Predictions of a model fitted to DFT for materials that may not exist (not simulated directly).

When ordered GaP₀.₇₅As₀.₂₅ (space group No. 215) is calculated with ML-r2SCAN+rVV10 and r2SCAN, the largest squared electromechanical coupling coefficient for thickness vibration is 0.30 %.
When Cu₂MgSe₂ (space group No. 4) is calculated with ML-r2SCAN+U and HSE06, the largest squared electromechanical coupling coefficient for thickness vibration is 1.34 %.